These calculated values have been blurred a little, so none is exact

We ran approximate HSE06 on the first-neighbour pair formed by the O_N substitutional defect and one Ti atom in place of a host Al atom in w-AlN and found that its complex binding energy, O_N(0) + Ti_Al(-1) → O_N–Ti_Al(-1) is 0.92 eV.
When F occupying one O site adjacent to the F_O substitutional defect in theta-Al2O3 (C2/m) is calculated with approximate HSE06, the equilibrium binding energy at the conduction band's bottom is 0.39 eV.
When Mg on Si's site next to interstitial F in 4H-SiC (P63mc) is calculated with approximate HSE06, the neutral-state association energy is 3.44 eV.
We ran approximate HSE06 on a complex of the Al-on-Ga substitution and a single Mg atom replacing Ga at nearest-neighbour separation in hexagonal GaN and found that its binding energy when E_F lies at the valence band's top is 0.46 eV.
When interstitial O atoms carrying total charge 0 in diamond is calculated with approximate r2SCAN, the long-range migration barrier (in all three dimensions) is 3.2 eV.
When interstitial W [+3] in rutile GeO2 (unpaired electrons: 1) is calculated with approximate r2SCAN, the migration barrier (along [0 0 1]) is 2.22 eV.
When Ti on Hf's site next to a vacancy of Hf in monoclinic HfO2 is calculated with approximate HSE06 (remark: the host may rearrange around Ti_Hf–v_Hf(-2); Ti_Hf–v_Hf can rearrange into a lower defect; the host may rearrange around v_Hf(-2)), the binding energy (positive if they attract) (Ti_Hf(0) + v_Hf(-2) → Ti_Hf–v_Hf(-2)) is 0.49 eV.
When La atom at an interstitial site carrying total charge +3 in TiO2 (anatase) is calculated with approximate r2SCAN, the energy barrier for diffusion (excluding formation) (within the (0 0 1) plane) is 1.12 eV.
We ran approximate HSE06 on Sn substituting for Ge as a nearest neighbour of Sb on the Si sublattice in SiGe, ordered as zinc blende (the real alloy is random) (remark: Sn_Ge(0) can rearrange into a lower defect) and found that its neutral binding energy is 0.08 eV.
We ran approximate HSE06 on the nearest-neighbour configuration of one Ta atom in place of a host Hf atom and substitutional Ga on the Hf site in HfZrO4 (Pc) (an ordered alloy) and found that its location of ε(0/-1) above the valence band edge is 4.89 eV.
When the Ga_In-W_In complex in bixbyite In2O3 is calculated with approximate HSE06, the binding energy of the neutral pair is 0.13 eV.
We ran approximate r2SCAN on He_i in Cu (Fm-3m) (fcc) and found that its long-range migration barrier (in all three dimensions) is 0.03 eV.
When the F_O-Hf_Si complex in alpha-quartz SiO2 (P3221) is calculated with approximate HSE06, the defect-pair binding energy for F_O(-1) + Hf_Si(0) → F_O–Hf_Si(-1) is 1.39 eV.
We ran approximate HSE06 on silver on the zinc site paired with nitrogen in place of one oxygen atom in wurtzite ZnO and found that its binding energy for Ag_Zn(-1) + N_O(0) → Ag_Zn–N_O(-1) is 0.89 eV.
We ran approximate HSE06 on a complex of F replacing an O atom and a H interstitial in orthorhombic Si2N2O (remark: the host may rearrange around F_O–H_i(0)) and found that its energy lowering upon pairing, F_O(+1) + H_i(-1) → F_O–H_i(0) is 2.43 eV.
When the Be_B-V_B complex in bulk hexagonal BN is calculated with approximate HSE06 (remark: Be_B–v_B(0) can rearrange into a lower defect; Be_B–v_B(0) has rearranged away from the named sites; Be_B–v_B can rearrange into a lower defect), the transition level above valence band (0/-1) is 1.86 eV.
When interstitial oxygen diffusion in TiC (Fm-3m) (rock-salt) is calculated with approximate r2SCAN, the migration energy (in all three dimensions) is 4.42 eV.
When Cu migration by the interstitial mechanism in MoS2 (P63/mmc) (bulk 2H, charge +1) is calculated with approximate r2SCAN, the activation energy for migration (within the (0 0 1) plane) is 0.04 eV.
When B on Si's site next to B on Si's site in β-Si3N4 is calculated with approximate HSE06 (remark: the host may rearrange around B_Si–B_Si(0)), the transition level below conduction band (0/-1) is 3.99 eV.
We ran approximate HSE06 on the 1NN complex of N at a site normally held by O with the Zr-on-La substitution in hexagonal La2O3 and found that its thermodynamic 0/-2 level above the valence band is 4.63 eV.
When Bi_Ge + V_Ge complex with charge -2 in Ge (diamond-cubic, unpaired electrons: 1) is calculated with approximate r2SCAN (remark: At the lowest form or the saddle a carrier is only weakly bound, and spreads over much of the supercell; The program warned of excitonic_instability at the lowest form or on the highest hop, so an electronic state may not be the lowest), the activation energy for migration (in all three dimensions) is 1.21 eV.
We ran approximate r2SCAN on interstitial Sb diffusion in BeO (P63mc) (wurtzite, charge +3) (remark: In r2SCAN a form with the displaced host atom further from the guest, or the host further rearranged, lies up to 0.1 eV below the lowest compact form) and found that its activation energy for migration (in all three dimensions) is 2.19 eV.
We ran approximate HSE06 on the Al_Zr-H_i complex in monoclinic ZrO2 and found that its binding energy with pair and constituents neutral is 4.71 eV.
We ran approximate HSE06 on the 0 state of interstitial O in bulk 2H-WSe2 and found that its kinetic barrier to long-range diffusion (within the (0 0 1) plane) is 1.71 eV.
When a complex of chlorine on the sulfur site and chlorine on the sulfur site in tungstenite (WS2) (P63/mmc) is calculated with approximate HSE06, the charge-neutral pair binding energy is 0.79 eV.
When chlorine migration by the interstitial mechanism in Ga2O3 (C2/m) (β-phase, charge -1) is calculated with approximate r2SCAN, the diffusion barrier (along [0 1 0]) is 0.08 eV.
When the Na_Sn-H_i pair in alpha-SnO is calculated with approximate HSE06 (remark: at or just beyond a band edge in HSE06), the transition level below conduction band (0/-2) is -0.41 eV.
When the Mg_Ga-V_Ga complex in zinc-blende GaP (F-43m) is calculated with approximate HSE06 (remark: Mg_Ga–v_Ga can rearrange into a lower defect; v_Ga can rearrange into a lower defect), the binding energy associated with Mg_Ga(-1) + v_Ga(-2) → Mg_Ga–v_Ga(-3) is -0.72 eV.
We ran approximate HSE06 on the N_O substitutional defect and the Y_Hf substitutional defect on neighbouring sites in HfSiO4 (I41/amd) and found that its -1/-2 thermodynamic level below the CBM is 3.91 eV.
When an antimony atom occupying a tin site beside indium substituting for tin in rutile SnO2 is calculated with approximate HSE06, the +1/0 ionization level above the VBM is -0.1 eV.
We ran approximate HSE06 on Mg substituting for Zn paired with the Sn_In substitutional defect at nearest-neighbour distance in crystalline InGaZnO4, with Ga and Zn ordered in rows and found that its binding energy (positive if they attract) (between neutral defects) is -0.21 eV.